Estimated by a model fitted to DFT

With estimated HSE06, we obtain for a Cu interstitial paired with a H atom at an interstitial site in α-quartz SiO2 (remark: shallow levels aren't counted) a transition level above valence band (0/-2) of 7.19 eV.
With estimated HSE06, we obtain for a complex of substitutional Sc on the C sublattice and a N interstitial in diamond (C) (remark: shallow levels aren't counted) a thermodynamic +2/+1 level above the valence band of 0.27 eV.
With surrogate HSE06, we obtain for the Sn_Hf-Ni_i pair in ferroelectric orthorhombic HfO2 (remark: shallow levels aren't counted) a transition level above valence band (+3/+2) of 1.09 eV.
Calculations on the Ca_La-Sc_La pair in hexagonal La2O3 with ML-estimated HSE06 (remark: shallow levels aren't counted) yield an energy of the 0/-1 transition above the valence band top of 0.8 eV.
With surrogate HSE06, we obtain for Hf at a site normally held by Al and the Cl interstitial on neighbouring sites in α-Al2O3 (R-3c) (remark: shallow levels aren't counted) a transition level above valence band (+1/0) of 3.72 eV.
Calculations on interstitial C next to interstitial Ni in w-AlN with surrogate HSE06 (remark: shallow levels aren't counted) yield a location of ε(+4/+3) above the valence band edge of 0.42 eV.
Calculations on a vacant hafnium site beside lanthanum substituting for hafnium in hafnon, HfSiO4 with ML-predicted HSE06 (remark: shallow levels aren't counted) yield a 0/-1 level, VBM-referenced of 1.31 eV.
Calculations on a complex of Cu replacing a Mg atom and Ni in place of one Mg atom in rock-salt MgO with ML-HSE06 (remark: shallow levels aren't counted) yield a location of ε(-1/-2) above the valence band edge of 5.59 eV.
With surrogate HSE06, we obtain for Zn at a site normally held by Sn and substitutional S on the O site on neighbouring sites in rutile SnO2 (remark: shallow levels aren't counted) a (0/-2) level measured from the valence band maximum of 2.26 eV.
With surrogate HSE06, we obtain for Li on the Zr sublattice next to the Hf vacancy in HfZrO4 (Pc) (an ordered alloy) (remark: shallow levels aren't counted) a transition level above valence band (-2/-3) of 1.95 eV.
With estimated HSE06, we obtain for the Au_Si-Cl_i complex in Si-I (remark: shallow levels aren't counted) a ε(+1/0) − E_V of 0.28 eV.
With estimated HSE06, we obtain for a nearest-neighbor pair of a F_i interstitial and a B_Sr substitution in tetragonal SrTiO3 (remark: shallow levels aren't counted) a thermodynamic +2/+1 level above the valence band of 0.5 eV.
Calculations on the Sr_In substitutional defect directly beside substitutional N on the O site in InGaZnO4 (P2/m) (an ordered alloy) with ML-predicted HSE06 (remark: shallow levels aren't counted) yield a transition level above valence band (-1/-2) of 2.71 eV.
Calculations on a Te_Si substitution beside a Ni atom occupying a C site in 3C-SiC with ML-estimated HSE06 (remark: shallow levels aren't counted) yield a transition level above valence band (+2/+1) of 0.65 eV.
With ML-predicted HSE06, we obtain for the first-neighbour pair formed by an interstitial Co atom and Ga at a site normally held by Ti in rutile (TiO2) (remark: shallow levels aren't counted) a +3/+2 level, VBM-referenced of 0.26 eV.
With ML-estimated HSE06, we obtain for the nearest-neighbour pair of an extra Fe atom between lattice sites and one C atom in place of a host Ge atom in diamond-cubic Ge (Fd-3m) (remark: shallow levels aren't counted) a transition level above valence band (+1/0) of 0.47 eV.
With estimated HSE06, we obtain for the Ni_In-V_In complex in zinc-blende InP (remark: shallow levels aren't counted) a transition level above valence band (-2/-3) of 1.01 eV.
Calculations on Sn on Cu's site next to interstitial O in cuprite Cu2O with surrogate HSE06 (remark: shallow levels aren't counted) yield a (0/-1) level measured from the valence band maximum of 1.25 eV.
Calculations on the first-neighbour pair formed by C on the F sublattice and substitutional Na on the Ca site in alpha-CaF2 with ML-HSE06 (remark: shallow levels aren't counted) yield a +4/+2 ionization level above the VBM of 3.88 eV.
With ML-estimated HSE06, we obtain for Sn at a Mo site beside Hf at a Mo site in 2H-MoS2 (P63/mmc) (remark: shallow levels aren't counted) a ε(0/-1) referenced to the valence band edge of 0.07 eV.
Calculations on the 1NN complex of the Ga-on-B substitution with Be at a site normally held by B in BN (F-43m) with surrogate HSE06 (remark: shallow levels aren't counted) yield a transition level above valence band (0/-1) of 0.43 eV.
With ML-HSE06, we obtain for the nearest-neighbour pair of a vacant Zn site and a single Co interstitial in wurtzite ZnO (remark: shallow levels aren't counted) a thermodynamic +1/0 level above the valence band of 1.17 eV.
Calculations on Mg on Zr's site next to N on O's site in ZrSiO4 (I41/amd) with ML-HSE06 (remark: shallow levels aren't counted) yield a transition level above valence band (-1/-2) of 2.51 eV.
With ML-estimated HSE06, we obtain for F on O's site next to interstitial Co in monoclinic ZrO2 (remark: shallow levels aren't counted) a +2/+1 level relative to the VBM of 3.75 eV.